Surrogate-model predictions

estimated r2SCAN+rVV10 run on film of zinc(0001) on aluminum diboride (0001) finished: W_sep = 1.42 J/m²